Surrogate-model predictions for known or invented materials (not calculations)

We ran ML-r²SCAN on Y2Fe2NiTe2B4 in P-3m1 and found that its spectral reflectance R(λ) at 650 nm is 45.2 %.